Machine-learning estimates, not calculations

{"formula": "film of Bi2Ir2O7(100) (Fd-3m) on HfW2(100) (Fd-3m)", "xc": "surrogate r²SCAN+rVV10", "work of separation [J/m²]": 5.17}
{"formula": "film of WSi2(001) (I4/mmm) on LaPd3(100) (Pm-3m)", "xc": "surrogate r²SCAN+rVV10", "work of separation [J/m²]": 4.1}